# Output of a DFT surrogate for real and hypothetical materials

Calculations on Ca6SrSn5 (Cmmm) with ML-r2SCAN yield a colour CIELAB (L*) of 75.9.

Calculations on Sr2RhSbO6 (P21/c) with ML-r2SCAN yield a r2SCAN gap without the coupling of 0.86 eV.

Calculations on Ti4V3Bi (P4/mmm) with ML-r2SCAN yield a sunlight absorbed by an opaque piece of 46.1 %.

Calculations on Y9AgSn4Au3Se13 (Cmmm) with ML-r2SCAN yield a daylight through a 10 nm film of 47.2 %.

Calculations on Mn6H2N3Cl3 (I-4) with ML-r²SCAN + spin-orbit coupling yield a valence spin splitting of 0.85 meV.

With ML-r2SCAN, we obtain for Ti2FePtSn2 (I-42d) (calculated at 300 K) a lattice thermal diffusivity of 4.2 mm²/s.

Calculations on BaCrSeO6 (C2) with ML-r²SCAN and HSE06 yield a largest clamped film e31f of 1.05 C/m².

Calculations on Rb2PtF6 (Fm-3m) with ML-r2SCAN yield an estimated least direct gap slope with log volume of 0.01 eV.

With ML-r2SCAN, we obtain for PdTaGe (P4/nmm) (remark: probably metallic, and in good metals electrons carry most of the heat) a minimum lattice thermal conductivity of 0.777 W/(m K).

Calculations on MgTiSb2O8 (Immm) with ML-r2SCAN yield a net moment of 0.000 μB/atom.

Calculations on the Mg2V2O7 (001) (P-1)/Si (111) (Fd-3m) interface with ML-r²SCAN+rVV10 yield a shortest distance across of 1.67 Å.

Calculations on the CuAl (001) (C2/m)/MgPSe3 (0001) (R-3) interface with ML-r²SCAN+rVV10 yield a shortest distance across of 2.30 Å.

Calculations on LiLaW2O8 (P-1) with ML-r²SCANh, of the electrons alone, at long wavelengths yield a refractive index of 1.95.

With ML-r²SCAN+rVV10, we obtain for Ba4GdO (Cmcm) a size of the spin polarisation at Fermi level of 0.8 %.

Calculations on Mg5Fe2O8 (Immm) with ML-r²SCAN+U yield a largest atomic moment of 4.0 μB.

Calculations on Y4Pd3PtAu4 (Fm-3m) with ML-r2SCAN yield a states at the Fermi level of 0.411 per eV per atom.

Calculations on RbRhGe2O6 (P-1) (calculated at 300 K) with ML-r2SCAN yield a frequency below which heat is carried (90%) of 247 cm-1.

Calculations on Na3Sr3V6As4Cl21 (R-3) with ML-r²SCAN+rVV10 yield a hole mass (along c) of 15.1 m_e.

With ML-r²SCAN+rVV10, we obtain for amorphous 34.2In2O3–37.6SiO2–28.2ZnO (mol%) (remark: a learned potential made the glass) a mean coordination of the cations of 4.88.

With ML-r²SCAN+rVV10, we obtain for Cs2Sn3Se8 (Cm) a formation energy with spin-orbit coupling of -0.68 eV/atom.

With ML-r2SCAN, we obtain for K2YZrF8 (I4/mmm) a distance to the next conduction band of 0.01 eV.

Calculations on CaLiTi(PO4)3 (R3c) with ML-r2SCAN yield a minimum lattice thermal conductivity of 1.58 W/(m K).

With ML-r²SCAN+rVV10, we obtain for the NbP (001) (I41md)/NbIr3 (110) (Pm-3m) interface a shortest distance across of 2.52 Å.

With ML-r²SCAN+U, we obtain for YAu2GaO6 (C2/c) a hole density of states mass of 5.1 m_e.